Approximate values from a learned model

* InMg2Ga2 in I4/mmm: ML-r²SCAN interband ε2 (0.5 eV) 45.0
* Mn3Pt4Ga in I4/mmm: ML-r²SCAN interband ε2 (0.5 eV) 31.0
* IrIn$_6$Bi$_2$ in P31m: ML-r²SCAN interband ε2 (0.5 eV) 86
* Ba$_8$Nb$_6$Si$_5$P$_5$ in C2/m: ML-r²SCAN interband ε2 (0.5 eV) 20.4
* BaZr2LaAu4 in R-3m: ML-r²SCAN interband ε2 (0.5 eV) 61
* Y$_2$Rh$_6$CrC in Fm$\bar{3}$m: ML-r²SCAN interband ε2 (0.5 eV) 47
* Ca6Au2Si9 in Fmm2: ML-r²SCAN interband ε2 (0.5 eV) 27.2
* Ba$_{12}$NbGaIr$_3$Au$_6$ in P4/mbm: ML-r²SCAN interband ε2 (0.5 eV) 41.8
* MgPd$_3$Mn$_4$ in R32: ML-r²SCAN interband ε2 (0.5 eV) 61
* Zr$_3$PdGa$_3$ in C2/m: ML-r²SCAN interband ε2 (0.5 eV) 65
* V$_4$Mn$_3$Rh in P4/mmm: ML-r²SCAN interband ε2 (0.5 eV) 73
* Ce$_4$Hf$_2$ZrAlBN$_3$ in Imm2: ML-r²SCAN interband ε2 (0.5 eV) 51